crystal; symmetry; method; result
Ca₃La₃Pd₄; R3̄, No. 148; ML-r2SCAN+rVV10, quasi-harmonic to first order; mean linear thermal expansion at 300 K by r2SCAN 13 10⁻⁶/K
AuGa₂Sc₂; P4/mbm, No. 127; ML-r2SCAN, quasi-harmonic to first order; mean linear thermal expansion at 300 K by r2SCAN 13 10⁻⁶/K
InPd2Te4; R-3m; ML-r2SCAN+rVV10, quasi-harmonic to first order; mean linear thermal expansion at 300 K by r2SCAN 14 10⁻⁶/K
Fe₃Ge; Pm3̄m, No. 221; ML-r2SCAN; mean linear thermal expansion at 300 K 12 ppm/K